Machine-learning estimates, not calculations

Calculations on Fm-3m DyH2(111) on P63/mmc Mo2GaC(0001) with estimated r²SCAN+rVV10 yield an ideal work of separation of 2.95 J/m2.

With estimated r²SCAN+rVV10, we obtain for the Ta₂C (0001)/Pd (111) interface (remark: this method has passed no lab check, and failed one on pairs that react) an ideal work of separation of 5.62 J/m2.

Calculations on a CuAl₂ (101)/NbSb₂ (201̄) junction with estimated r²SCAN+rVV10 yield an ideal work of separation of 1.63 J/m2.

With estimated r²SCAN+rVV10, we obtain for Cd(0001) on Al-ended Nb2AlC(0001) (211 MAX structure) (remark: this method has passed no lab check, and failed one on pairs that react) an ideal work of separation of 1.83 J/m2.

With estimated r²SCAN+rVV10, we obtain for the CaMoO₄ (112)/Cu (111) interface (remark: this method failed a lab check: a work of adhesion's change between two substrates) an ideal work of separation of 0.7 J/m2.

With estimated r²SCAN+rVV10, we obtain for an YZn (110)/Hf₃Si₂ (110) junction an ideal work of separation of 3.53 J/m2.

Calculations on a Bi (011̄2)/NbSi₂ (101̄0) junction with estimated r²SCAN+rVV10 yield an ideal work of separation of 1.7 J/m2.

Calculations on Ca(001) on MoN(0001) (δ-MoN structure) with estimated r²SCAN+rVV10 (remark: this method has passed no lab check, and failed one on pairs that react) yield an ideal work of separation of 3.02 J/m2.

Calculations on a MoP (101̄1)/Ta₂C (101̄0) junction with estimated r²SCAN+rVV10 yield an ideal work of separation of 4.94 J/m2.

Calculations on Pb(001) on Sr2TiO4(001) (K2NiF4 structure) with estimated r²SCAN+rVV10 (remark: this method failed a lab check: a work of adhesion's change between two substrates) yield an ideal work of separation of 0.45 J/m2.

With estimated r²SCAN+rVV10, we obtain for Cmcm SrSn(010) on Pm-3m TmTl(100) an ideal work of separation of 1.32 J/m2.

With estimated r²SCAN+rVV10, we obtain for a Ta (100)/SrGd₂O₄ (001) junction (remark: this method failed a lab check: work of separation) an ideal work of separation of 2.72 J/m2.